Provenance: each value below was estimated by a machine-learned model emulating the named method, and none was calculated or measured. Some random noise has been added.

Next is the Cu(001)-on-aluminium diboride-type MgB2(10-11) interface carrying Cl at a dose of 7.4e14 cm^-2 (remark: not checked against measurements), where ML-r2SCAN puts the work of adhesion (energy per area to part the interface into relaxed surfaces, leaving the impurity where the energy is lower) at about 0.0 J/m².
ML-r2SCAN puts the relaxed separation energy per unit area for an overlayer of Rh(111) on monazite-type LaPO4(010) with 1.0e15 atoms/cm² of H at the buried interface (remark: not checked against measurements) at 0.4 J/m2.
Next is CrB-type TaB(111) coated with La(111), with H at a coverage of 1.29 ML at the boundary (remark: not checked against measurements), where ML-r2SCAN puts the work of separation (relaxed, with the impurity staying on whichever surface gives the lower energy) at 2.5 J/m2.
We consider the Ni(111)-on-rutile-type IrO2(110) interface carrying B impurities at 5.0e14 cm⁻² (remark: this method has passed no lab check, and failed one on pairs that react), for which the ML-r2SCAN+rVV10 relaxed separation energy per unit area is 2.99 J/m2.
Our ML-r2SCAN+rVV10 estimate of the relaxed work of separation (cost per unit area of detaching the film, with the impurity on the more favourable face) for NiAl(110)/TiC(110) (rock salt structure) with P at an areal density of 8.8 nm^-2 between film and substrate (remark: this method has passed no lab check, and failed one on pairs that react) is 1.6 J/m2.
For reference, the ML-r2SCAN work of separation for the Sb(0001)-on-monazite-type LaPO4(010) interface carrying a sheet density of 3.1e14 S atoms per cm² (remark: not checked against measurements) is 0.2 J/m2.
The ML-r2SCAN value of the relaxed work of adhesion for Cu(111) in contact with YTaO4(010) (M′-fergusonite structure) across an interface containing 9.3e14 atoms/cm² of Mg (remark: not checked against measurements) is 0.8 J/m².
The relaxed work of adhesion for Rh(001) on zircon-type ZrSiO4(101) with a sheet density of 7.6e14 N atoms per cm² trapped beneath the film (remark: this method failed a lab check: a work of adhesion's change between two substrates), according to ML-r2SCAN+rVV10, is about 1.0 J/m².
For Cu(111) in contact with B-ended ZrB2(0001) (aluminium diboride structure) across an interface containing B at an areal density of 6.6 nm^-2 (remark: not checked against measurements), the relaxed work of separation (impurity left on the energetically preferred surface) at the ML-r2SCAN level of theory is 2.4 J/m2.
According to ML-r2SCAN, the work of separation after relaxation for the AgMg(110)/baddeleyite-type ZrO2(111) junction incorporating F impurities at 1.2e15 cm⁻² (remark: not checked against measurements) equals 1.31 J/m2.
ML-r2SCAN+rVV10 | V(110)/V-ended 211 MAX-type V2AlC(0001) with a sheet density of 7.8e14 N atoms per cm² between film and substrate (remark: this method has passed no lab check, and failed one on pairs that react) | relaxed work of adhesion | 5.4 J/m2
